These calculated values have been blurred a little, so none is exact

{"formula": "m-hafnium dioxide", "case": "N_{O}–V_{O} complex", "xc": "approximate HSE06", "(-1/-2) CTL above the VBM [eV]": 5.64}
{"formula": "HfZrO4", "sg": "Pc", "case": "O vacancy, an ordered alloy", "xc": "approximate HSE06", "(0/-1) CTL above the VBM [eV]": 4.84}
{"formula": "α-aluminium oxide", "case": "Si_{Al}–O_{i} complex", "xc": "approximate HSE06", "(+1/-1) CTL above the VBM [eV]": 3.83}
{"formula": "4H-SiC", "sg": "P63mc", "case": "Cl on C's site next to N on C's site", "xc": "approximate HSE06", "(+1/0) CTL above the VBM [eV]": 2.32}
{"formula": "wurtzite aluminum nitride", "sg": "P6_3mc", "case": "N_{i}", "xc": "approximate HSE06", "(+2/+1) CTL above the VBM [eV]": 0.61}
{"formula": "cubic Y2O3", "sg": "Ia-3", "case": "Zr on Y's site", "xc": "approximate HSE06", "(0/-1) CTL above the VBM [eV]": 5.06}